Compound; Functional; Remark; eWF [eV]
film of Nb3Ti on amorphous HfO2; ML-r²SCAN; "a learned potential made the glass; this method failed a lab check"; 3.7
film of Os3Ir on amorphous HfSiO4; ML-r²SCAN; "a learned potential made the glass; this method failed a lab check"; 4.8
film of BaW on amorphous HfO2; ML-r²SCAN; "a learned potential made the glass; this method failed a lab check"; 3.3
film of crystalline Ni3Ti on amorphous Al2O3, with 2 O/nm² at the interface; ML-r²SCAN; "a learned potential made the glass; this method failed a lab check"; 4.3
Sn3Tc on amorphous ZrO2 with 4.5 O/nm² between them; ML-r²SCAN; "a learned potential made the glass; this method failed a lab check"; 4.5
film of Tl3Ti on amorphous Al2O3; ML-r²SCAN; "a learned potential made the glass; this method failed a lab check"; 3.8
film of Ta3Mg on amorphous Al2O3; ML-r²SCAN; "a learned potential made the glass; this method failed a lab check"; 3.5
film of AgMn on amorphous ZrO2, with 4.5 O/nm² at the interface; ML-r²SCAN; "a learned potential made the glass; this method failed a lab check"; 4.6